Machine-learning estimates, not calculations

crystal, space group, system, functional, result
wurtzite AlN, -, Fe-Cl pair (Fe_Al–Cl_N), surrogate HSE06 hybrid DFT, "complex binding energy ((Cl_N–Fe_Al)^{+} from Cl_N^{2+} + Fe_Al^{-}, positive = bound) 1.92 eV"
ceria (CeO2), Fm-3m, Ag on Ce's site next to Zn on Ce's site, surrogate HSE06 hybrid DFT, "complex binding energy ((Ag_Ce–Zn_Ce)^{-} from Ag_Ce^{-} + Zn_Ce^{0}, positive = bound) 1.08 eV"